Within ML-HSE06, Sr2CdP2O8 (P21/c, monoclinic) is found to have an estimated energy band gap of 5.47 eV.